formula; theory; interfacial dipole [eV]
Fm-3m AgCl(100) on Fm-3m CaF2(111); ML-r2SCAN+rVV10; 0.28
tetragonal Cu2WS4(001) deposited on tetragonal Si3Ge(110) [diamond structure (100)]; ML-r2SCAN+rVV10; 0.13